Machine-learning estimates, not calculations

With surrogate HSE06, we obtain for a Ba atom occupying a Hf site paired with a Co interstitial in m-HfO2 (remark: shallow levels aren't counted) a +1/0 ionization level above the VBM of 1.85 eV.